Estimated by a model fitted to DFT

{"formula": "3C-SiC", "sg": "F-43m", "case": "F_Si-V_C complex", "xc": "ML-estimated HSE06", "binding energy for E_F pinned at the conduction band's bottom [eV]": 3.65}
{"formula": "w-AlN", "case": "P on the N sublattice directly beside substitutional C on the Al site", "xc": "ML-estimated HSE06", "fixed-charge binding energy for C_Al(0) + P_N(0) → C_Al–P_N(0) [eV]": 2.22}
{"formula": "zinc-blende InP", "sg": "F-43m", "case": "Be interstitial next to a single Y atom replacing In", "xc": "ML-estimated HSE06", "binding energy (positive if they attract) (Y_In(0) + Be_i(+2) → Y_In–Be_i(+2)) [eV]": 0.17}
{"formula": "LaAlO3", "sg": "R-3c", "case": "interstitial Sc diffusion, rhombohedral, charge +3", "xc": "ML-estimated HSE06", "long-range migration barrier [eV]": 1.82}
{"formula": "La2O3", "sg": "P-3m1", "case": "Ag in interstitial configuration [0], hexagonal", "xc": "ML-estimated r2SCAN", "energy barrier for diffusion (excluding formation) [eV]": 0.77}
{"formula": "zircon, ZrSiO4", "case": "Sc_Zr-C_i pair", "xc": "ML-estimated HSE06", "remark": "shallow levels aren't counted", "(-1/-2) level measured from the valence band maximum [eV]": 5.07}
{"formula": "zinc-blende CdTe", "case": "substitutional beryllium on the cadmium sublattice next to strontium substituting for cadmium", "xc": "ML-HSE06", "binding energy of the pair in charge state 0 [eV]": 0.21}
{"formula": "o-HfO2", "sg": "Pca21", "case": "Y substituting for Hf directly beside In substituting for Hf", "xc": "surrogate HSE06", "charge-conserving binding energy for In_Hf(+1) + Y_Hf(0) → In_Hf–Y_Hf(+1) [eV]": 0.76}
{"formula": "2H-WSe2", "case": "Be-on-W substitution immediately neighbouring P substituting for W", "xc": "estimated HSE06", "fixed-charge binding energy for Be_W(-1) + P_W(-1) → Be_W–P_W(-2) [eV]": 0.3}
{"formula": "rutile GeO2", "sg": "P42/mnm", "case": "Mo on Ge's site next to Zr on Ge's site", "xc": "ML-HSE06", "binding energy (positive if they attract) (Mo_Ge(0) + Zr_Ge(0) → Mo_Ge–Zr_Ge(0)) [eV]": 0.26}
{"formula": "zinc-blende ZnSe", "sg": "F-43m", "case": "Ge on Zn's site next to interstitial Cu", "xc": "estimated HSE06", "remark": "shallow levels aren't counted", "transition level above valence band (0/-1) [eV]": 2.33}
{"formula": "InGaAs2", "case": "diffusing Si interstitials with charge -2, ordered zinc-blende", "xc": "ML-predicted HSE06", "migration enthalpy [eV]": 0.8}
{"formula": "α-Al2O3", "case": "B substituting for Al in the first coordination shell of a single Zr atom replacing Al", "xc": "ML-estimated HSE06", "binding energy (positive if they attract) (B_Al(0) + Zr_Al(0) → B_Al–Zr_Al(0)) [eV]": 0.68}
{"formula": "HfZrO4", "sg": "Pc", "case": "complex of a Sb_Hf substitution and a H atom at an interstitial site, an ordered alloy", "xc": "ML-HSE06", "binding energy (positive if they attract) (between neutral defects) [eV]": 2.14}
{"formula": "c-Si", "case": "oxygen at a substitutional site complexed with vanadium at an interstitial site", "xc": "estimated HSE06", "remark": "shallow levels aren't counted", "transition level ε(1+/0) measured from the VBM [eV]": 0.81}
{"formula": "hexagonal BN", "case": "O occupying one N site with Re occupying one B site as its nearest neighbour", "xc": "surrogate HSE06", "pair binding energy (O_N(+1) + Re_B(-1) → O_N–Re_B(0)) [eV]": 2.87}
{"formula": "C", "sg": "Fd-3m", "case": "Ge at a site normally held by C with interstitial F as its nearest neighbour", "xc": "ML-predicted HSE06", "binding energy (positive if they attract) (Fermi level at mid-gap) [eV]": -0.27}
{"formula": "c-In2O3", "case": "nearest-neighbor pair of a Zr_In substitution and Ca substituting for In", "xc": "surrogate HSE06", "neutral complex dissociation energy [eV]": 2.53}
{"formula": "germanium", "case": "extra N atom between lattice sites adjacent to an interstitial Li atom", "xc": "surrogate HSE06", "pair binding energy for a Fermi level at mid-gap [eV]": 0.88}
{"formula": "wurtzite GaN", "sg": "P63mc", "case": "Cl on N's site next to interstitial C", "xc": "ML-estimated HSE06", "binding energy (positive if they attract) (between neutral defects) [eV]": 1.69}
{"formula": "Ru", "case": "vacancy-mediated Ca_Ru (V_Ru partner), hcp", "xc": "ML-estimated r2SCAN", "migration barrier [eV]": 2.48}
{"formula": "zinc-blende ZnS", "sg": "F-43m", "case": "Re_Zn substitution next to an extra, interstitial iron atom", "xc": "ML-predicted HSE06", "Fermi-level-dependent binding energy at the conduction band's bottom [eV]": 0.56}
{"formula": "bixbyite Sc2O3", "case": "substitutional Sb on the Sc site paired with a single Sr atom replacing Sc at nearest-neighbour distance", "xc": "estimated HSE06", "binding energy for Sb_Sc(+2) + Sr_Sc(-1) → Sb_Sc–Sr_Sc(+1) [eV]": 0.67}
{"formula": "YF3", "case": "mobile interstitial Au carrying total charge -1, orthorhombic", "xc": "surrogate r2SCAN", "migration barrier [eV]": 1}
{"formula": "alpha-quartz SiO2", "sg": "P3221", "case": "Cu_Si-P_O complex", "xc": "ML-HSE06", "remark": "shallow levels aren't counted", "location of ε(-1/-2) above the valence band edge [eV]": 5.43}
{"formula": "β-Si3N4", "case": "Zn at a site normally held by Si and a single N interstitial side by side", "xc": "surrogate HSE06", "complex binding energy for total charge -1 [eV]": 2.15}
{"formula": "beta-Ga2O3", "sg": "C2/m", "case": "Ge occupying one Ga site paired with Se at a site normally held by O at nearest-neighbour distance", "xc": "surrogate HSE06", "remark": "shallow levels aren't counted", "position of the +3/+1 level above the VBM [eV]": 0.97}
{"formula": "rutile TiO2", "sg": "P42/mnm", "case": "Li on Ti's site next to interstitial N", "xc": "ML-estimated HSE06", "pair binding energy at total charge -1 [eV]": 0.9}
{"formula": "crystalline InGaZnO4, with Ga and Zn ordered in rows", "case": "nearest-neighbour configuration of substitutional Ti on the Ga site and Hf substituting for Zn", "xc": "ML-estimated HSE06", "E_B (neutral) [eV]": -0.44}
{"formula": "monoclinic ZrO2", "case": "Mg-on-Zr substitution with Na substituting for Zr as its nearest neighbour", "xc": "ML-predicted HSE06", "charge-conserving binding energy for Mg_Zr(-2) + Na_Zr(-3) → Mg_Zr–Na_Zr(-5) [eV]": -0.91}
{"formula": "Cu2O", "case": "+3 state of the interstitial Pd atom, cuprite", "xc": "ML-predicted HSE06", "hopping barrier for long-range diffusion [eV]": 0.82}
{"formula": "TiC", "case": "Au on Ti moving with a neighbouring V_Ti, rock-salt", "xc": "ML-estimated r2SCAN", "migration enthalpy [eV]": 5.08}